Estimates, from a fitted model

Columns: ML-estimated out-of-plane lattice constant [Å]; ML-estimated formation enthalpy [eV per atom]; ML-estimated Debye temperature Θ_D [K]
YGa1.92Al0.08 (P6/mmm): 4.407, -0.70, 340
SmSeI (R-3m): 21.04, -1.93, 160
Sm2SeS6 (P42/mnm, No. 136): 7.36, -1.43, 270
Sm2.26Si2Mg0.74 (P4/mbm, No. 127): 4.861, -0.74, 340
LaCr0.95Fe0.05O4 (I41/amd): 7.82, -2.81, 380
BaCeLiH2O2 (I4/mmm, No. 139): 12.01, -2.10, 350
Ni0.9Co0.1Sb2O4 (P42/mbc, No. 135): 6.38, -1.43, 260
MgNaP (P4/nmm, No. 129): 6.74, -0.77, 430